# ML estimates for materials that may not exist (not calculations)

* NpH₃WPO₅ (P1̄): ML-hybrid DFT (HSE06) αe 15.2 Å³ per formula unit
* Rb₄FeCo₃O₇ (Imm2): ML-r2SCAN+U+rVV10 and HSE06 αe 28.7 Å³ per formula unit
* Ba₂MnTiO₅ (Ima2): ML-r2SCAN+U and HSE06 αe 17.2 Å³ per formula unit
* K₂MoI₄O₁₄ (P2₁/m): ML-hybrid DFT (HSE06) αe 37.1 Å³ per formula unit
* HfTi3O8 (I-42m): ML-hybrid DFT (HSE06) αe 18.2 Å³ per formula unit
* La3CuO2S3 (Pnma): ML-hybrid DFT (HSE06) αe 26.7 Å³ per formula unit
* SnB₂O₃F₂ (P31m): ML-DFT (r2SCAN) αe 8.8 Å³ per formula unit
* ScCoO₃ perovskite: ML-hybrid DFT (HSE06) αe 6.9 Å³ per formula unit
* Co(SOAl)₂ (Pm): ML-hybrid DFT (HSE06) αe 13.7 Å³ per formula unit
* AgGeAs₄PS₇ (C2/c): ML-r2SCAN and r2SCAN+rVV10 αe 50.7 Å³ per formula unit
* RbLiF₂ (Cmcm): ML-hybrid DFT (HSE06) αe 3.77 Å³ per formula unit
* Rb₂Se₂ (Pbam): ML-r2SCAN and r2SCAN+rVV10 αe 13.3 Å³ per formula unit
* Ca₂ScVO₆ (Pca2₁): ML-r2SCAN+U and HSE06 αe 15.5 Å³ per formula unit
* CsKP₂ (P2₁2₁2₁): ML-hybrid DFT (HSE06) αe 17.5 Å³ per formula unit
* Bi₅O₇(NO₃) (pentabismuth heptaoxide nitrate) (P2₁/c): ML-hybrid DFT (HSE06) αe 32.1 Å³ per formula unit
* Cs3Bi2CuS5 (R3m): ML-DFT (r2SCAN) αe 53.5 Å³ per formula unit
* Rb2MgGeTe4 (C2/m): ML-r2SCAN and r2SCAN+rVV10 αe 42.2 Å³ per formula unit
* C14H18N4O2 (Ibam): ML-hybrid DFT (HSE06) αe 16.2 Å³ per formula unit
* Si₂ZrN₄ (P1): ML-DFT (r2SCAN) αe 12.0 Å³ per formula unit
* Li₃Ba₂VN₄ (C2/c): ML-DFT (r2SCAN) αe 21.1 Å³ per formula unit
* MgMnSe₂ (P4̄m2): ML-r2SCAN+rVV10 and PBEsol+U αe 14.5 Å³ per formula unit
* BaCuTeF (P4/nmm): ML-DFT (r2SCAN) αe 13.9 Å³ per formula unit
* CsLaTe₄ (P4/nbm): ML-r2SCAN and r2SCAN+rVV10 αe 40.2 Å³ per formula unit
* Zn₃Cd₃Sn₆B₈As₂P₁₈ (I4̄2m): ML-DFT (r2SCAN) αe 77 Å³ per formula unit